Machine-learning estimates for materials that may not exist

ML-HSE06 run on (1 0 0) Sr3Sn2O7 surface in #36, from the bulk band edges finished: E_vac − E_CBM = 1.2 eV
ML-r²SCAN+rVV10 with HSE06 band edges run on ScSi(111) (Cmcm)/CuAlSe2(110) (I-42d) stack (remark: this method failed a lab check) finished: p-type Schottky barrier height = 1.4 eV